formula  space group  functional  optical absorption per unit volume of a small spherical particle in water between 700 and 1350 nm [μm²/μm³]
orthorhombic In5Pt2Sr  Immm  ML-r²SCAN  3.98
trigonal Ta4C3As2  P-3m1  ML-r²SCAN  5.22
Ta2Rh2Mo3  R-3m  ML-r²SCAN  3.09
monoclinic La6SbCr2Se3  C2/m  ML-r2SCAN+rVV10  8.49